Estimates, from a fitted model

Near room temperature, the ML-estimated characteristic Debye temperature of SmCu3Ru4O12 is 530 K.
Near room temperature, the ML-estimated characteristic Debye temperature of Al2FeCrO6 is 700 K.
Near room temperature, the ML-estimated band gap of K2P3 is 1.30 electronvolts.
Near room temperature, the ML-estimated band gap of Na6P4Pb2.3Sn0.7S16 is 2.43 electronvolts.
Near room temperature, the ML-estimated band gap of Ni2ZnGeS4 is 0.72 electronvolts.
Near room temperature, the ML-estimated characteristic Debye temperature of SrCo2Te9 is 200 K.
Near room temperature, the ML-estimated characteristic Debye temperature of Eu0.89Fe4P10.818As1.202 is 480 K.
Near room temperature, the ML-estimated lattice constant a of Sb3Zr5Cu (P63/mcm) is 0.828 nm.